These calculated values have been blurred a little, so none is exact.

Modelling Zn substituting for Ga adjacent to Zr substituting for Ga in monoclinic gallium sesquioxide with approximate HSE06, one finds that the (+1/0) defect level above the top of the valence band is 0.70 eV.
The approximate HSE06 value of the pairing energy (positive means attraction) for neutral defects for Si on As's site next to Sn on Ga's site in zinc-blende GaAs (F-43m) is about 1.86 eV.
Q: What is the approximate HSE06 (+1/-1) defect level below the bottom of the conduction band for Ti substituting for In adjacent to interstitial O in cubic diindium trioxide? A: about 0.24 eV.
Modelling Ti substituting for Si adjacent to a vacancy on the Si sublattice in 4H-carborundum (P6_3mc, No. 186) (remark: Ti_Si–v_Si(0) can rearrange into a lower defect; Ti_Si–v_Si can rearrange into a lower defect; v_Si can rearrange into a lower defect) with approximate HSE06, one finds that the pairing energy (positive means attraction) for neutral defects is 0.31 eV.
What does approximate r2SCAN give for the partition energy E_part (in In0.5Al0.5As − in In0.5Ga0.5As) of Fe in place of Al, Ga or In at the interface of In0.5Al0.5As on In0.5Ga0.5As(001) (1.44×10¹⁴ per cm²)? 0.06 eV.
The value we adopt for the approximate r2SCAN metastable acceptor ionization energy (0/-1) of Sc substituting for Hf adjacent to Y substituting for Zr in ordered Hf0.5Zr0.5O2 (Pc, No. 7, ordered alloy structure) is about 0.10 eV.
Estimated ΦBn shift for Sb-doped a-Ti0.50Si0.50/Si contact sample 23 (dopant on Si site 3, layer 2, coordination: 2 Ti + 3 Si) (approximate r2SCAN (VASP, relaxed)): about -0.3 eV.
The approximate HSE06+SOC result for the valence band step from In0.1875Al0.8125N to In0.0625Al0.125Ga0.8125N of an In0.0625Al0.125Ga0.8125N/In0.1875Al0.8125N heterostructure, (0001) orientation, at the in-plane lattice constant of GaN (remark: this method failed a lab check: barrier for holes) is about 0.16 eV.
With approximate r2SCAN, the lowest energy found relative to the nearest-neighbour configuration for defects 4.71 Å apart in charge state +2 for Bi on Ge's site next to P on Ge's site in diamond-cubic Ge (Fd-3m) is about -0.13 eV.
If approximate HSE06 is used for interstitial F diffusion in tetragonal strontium titanium trioxide (1+ charge state) (remark: r2SCAN's barrier changed by +0.56 eV from the smaller supercell to the larger, so it may not be converged in the cell's size; At the highest saddle the closed shell isn't the lowest electronic state), the resulting energy barrier for three-dimensional migration is 2.62 eV.
When Mg substituting for Hf adjacent to Mg substituting for Hf in ordered Hf0.5Zr0.5O2 (Pc, No. 7, ordered alloy structure) (remark: the host may rearrange around Mg_Hf–Mg_Hf(0); the host may rearrange around Mg_Hf(0)) is treated with approximate HSE06, the pairing energy (positive means attraction) for neutral defects is 2.0 eV.
Estimated donor ionization energy (+1/0) for P on Ge's site next to Y on Ge's site in alpha-quartz GeO2 (P3121) (approximate HSE06): 4.0 eV.
The predicted pairing energy (positive means attraction) for neutral defects for Y substituting for Hf adjacent to Y substituting for Hf in hafnon (hafnium(IV) silicate), using approximate HSE06, is about -0.42 eV.
Note on Zn substituting for In adjacent to a vacancy on the In sublattice in bixbyite diindium trioxide (remark: the host may rearrange around Zn_In–v_In(0)): acceptor ionization energy (0/-1) with approximate r2SCAN is 1.1 eV.
Next is vacancy-mediated In diffusion on the Ag sublattice in fcc metallic silver, where approximate r2SCAN puts the impurity-vacancy binding energy (positive for attraction) at 0.1 eV.
In the approximate r2SCAN description of vacancy-mediated Mn diffusion on the Pt sublattice in fcc platinum (remark: In r2SCAN the guest polarises the host, so that the supercell has 16 Bohr magnetons at the lowest form, and 8 at the saddle), the energy of the highest saddle point for an impurity jump is 1.15 eV.
This section concerns Te substituting for As adjacent to H in an interstitial position in zincblende gallium monoarsenide (F-43m, No. 216), whose pairing energy (positive means attraction) for neutral defects in approximate HSE06 is 1.43 eV.
